Surrogate-model predictions

Fe₃O₄(100) on a Pb₂ZrTiO₆(110) [perovskite (100)] substrate
functional: surrogate r2SCAN+rVV10
remark: this method failed a lab check: work of separation
work of separation: 2.15 J/m²

TaTe₄(100) on a TaNi₃(010) substrate
functional: surrogate r2SCAN+rVV10
work of separation: 2.34 J/m²

VTc(111) on an YMg(110) substrate
functional: surrogate r2SCAN+rVV10
work of separation: 3.3 J/m²

NbPd₃(101) on a FeBO₃(10-11) substrate
functional: surrogate r2SCAN+rVV10
remark: this method failed a lab check: work of separation
work of separation: 2.49 J/m²

YRh₂(111) on a ScRh₃(100) substrate
functional: surrogate r2SCAN+rVV10
work of separation: 4.15 J/m²

MoP(10-10) on a Na₂Te(111) substrate
functional: surrogate r2SCAN+rVV10
remark: this method failed a lab check: work of separation
work of separation: 0.51 J/m²

P63/mmc WB2(0001) on I4/m Nb4N5(100)
functional: surrogate r2SCAN+rVV10
work of separation: 3.6 J/m²

La₂SiO₅(100) on a SrIn₂O₄(001) substrate
functional: surrogate r2SCAN+rVV10
work of separation: 1.18 J/m²

Nb₃Ge(110) on a Bi₄Si₃O₁₂(110) substrate
functional: surrogate r2SCAN+rVV10
remark: this method failed a lab check: work of separation
work of separation: 2.9 J/m²

Pmn21 Cu2HgSiSe4(010) on C2/c GdNbO4(22-1)
functional: surrogate r2SCAN+rVV10
work of separation: 0.67 J/m²

P63/mmc Ru(10-11) on Fm-3m LiBr(100)
functional: surrogate r2SCAN+rVV10
remark: this method failed a lab check: work of separation
work of separation: 0.66 J/m²

Au(001)/tetragonal zirconia-structured HfO₂(001) stack
functional: surrogate r2SCAN+rVV10
remark: this method failed a lab check: a work of adhesion's change between two substrates
work of separation: 0.66 J/m²

Ni(111) on a VIr₃(110) substrate
functional: surrogate r2SCAN+rVV10
work of separation: 4.47 J/m²

Pd₄S(100) on a Pt(100) substrate
functional: surrogate r2SCAN+rVV10
work of separation: 3.7 J/m²

Li(110) on a Ti₈Se₃(001) substrate
functional: surrogate r2SCAN+rVV10
work of separation: 1.58 J/m²

Nb₄N₅(001) on a LaZn₅(11-21) substrate
functional: surrogate r2SCAN+rVV10
work of separation: 2.13 J/m²

YZn(110) on a Zr₃Te(110) substrate
functional: surrogate r2SCAN+rVV10
work of separation: 2.77 J/m²

Cmcm BaZnOS(001) on Fd-3m Si(111)
functional: surrogate r2SCAN+rVV10
work of separation: 1.27 J/m²

Pt3Sn(111) on Al-ended Ti2AlN(0001) (211 MAX structure)
functional: surrogate r2SCAN+rVV10
remark: this method has passed no lab check, and failed one on pairs that react
work of separation: 3.81 J/m²

P63/mmc Mo2GaC(0001) on F-43m AlP(110)
functional: surrogate r2SCAN+rVV10
remark: this method failed a lab check: work of separation
work of separation: 3.27 J/m²

I41/amd HfSiO4(100) on R-3m CuRhO2(10-14)
functional: surrogate r2SCAN+rVV10
work of separation: 1.04 J/m²

R-3m PtTe(0001) on I-42d CuBS2(110)
functional: surrogate r2SCAN+rVV10
remark: this method failed a lab check: work of separation
work of separation: 0.41 J/m²

CoGa₃(111) on a Ti₃O(0001) substrate
functional: surrogate r2SCAN+rVV10
work of separation: 3.79 J/m²

ScS(100) on a CaS(100) substrate
functional: surrogate r2SCAN+rVV10
remark: this method failed a lab check: work of separation
work of separation: 0.26 J/m²